Estimates from a network trained on simulations for materials that may not exist (not first-principles results):

With ML-DFT (r2SCAN), we obtain for the Mn_Pd–Pd_Mn double antisite in tetragonal Ca₂MnPd₉ (space group P4/mmm) (charge: 0) a close anti-site pair energy of 0.1 eV.